# A fitted model's guesses for possibly hypothetical materials (not first-principles results)

Task: estimate the ML-r²SCAN result for a (321)-oriented cubic YSc3Mn2AlAg5 surface (I-43m, cubic).
Answer: adsorption energy of OOH by r2SCAN 1.38 eV

Task: estimate the ML-r²SCAN result for orthorhombic Ti3Si (Pmmn, orthorhombic).
Answer: energy of formation -0.50 eV per atom